Task: estimate the ML-r2SCAN+rVV10 with HSE06 band edges result for C on Te's site in CdZn4Te4Se (Imm2) (remark: further charges may be stable).
Answer: (−/0) acceptor level above the valence band 0.3 eV